Machine-learning estimates, not calculations

ML-r2SCAN+rVV10 run on film of cubic TiPtSn(110) on cubic Bi₂Sn₂O₇(110) finished: ideal work of separation (W_sep) = 1.76 J/m^2
ML-r2SCAN+rVV10 run on film of β-Zr₂N₂S(0001) on orthorhombic Pb₃O₄(110) finished: ideal work of separation (W_sep) = 0.77 J/m^2
ML-r2SCAN+rVV10 run on film of body-centered cubic Na(111) on hexagonal Hf(101̄1) finished: ideal work of separation (W_sep) = 1.22 J/m^2
ML-r2SCAN+rVV10 run on Fd-3m TiW(111) [bcc (111)] on Fm-3m YB12(111) finished: ideal work of separation (W_sep) = 5.29 J/m^2
ML-r2SCAN+rVV10 run on film of orthorhombic CuTe(001) on matlockite-type BaHBr(001) (remark: this method failed a lab check: work of separation) finished: ideal work of separation (W_sep) = 0.22 J/m^2
ML-r2SCAN+rVV10 run on film of hexagonal Zr₅Si₃(0001) on rhombohedral Sr₂NBr(0001) (remark: this method failed a lab check: work of separation) finished: ideal work of separation (W_sep) = 0.96 J/m^2
ML-r2SCAN+rVV10 run on film of tetragonal MoSi₂(110) on orthorhombic Bi₂GeO₅(100) (remark: this method failed a lab check: work of separation) finished: ideal work of separation (W_sep) = 1.58 J/m^2
ML-r2SCAN+rVV10 run on film of monoclinic ZrSe₃(001) on cubic pyrochlore Ca₂Nb₂O₇(110) finished: ideal work of separation (W_sep) = 0.28 J/m^2
ML-r2SCAN+rVV10 run on Pd(111)/Ti-terminated Mn5Si3-structured Ti₅Si₃(0001) interface (remark: this method has passed no lab check, and failed one on pairs that react) finished: separation work = 4.66 J/m^2
ML-r2SCAN+rVV10 run on film of rhombohedral KLaO₂(101̄4) on orthorhombic Sb₂S₃(100) finished: ideal work of separation (W_sep) = 0.4 J/m^2
ML-r2SCAN+rVV10 run on film of full-Heusler Co₂MnSn(100) on 3C-Ag(100) finished: ideal work of separation (W_sep) = 3.23 J/m^2
ML-r2SCAN+rVV10 run on film of face-centered cubic Rh(100) on tetragonal ZnGa₂Se₄(001) (remark: this method failed a lab check: work of separation) finished: ideal work of separation (W_sep) = 2.41 J/m^2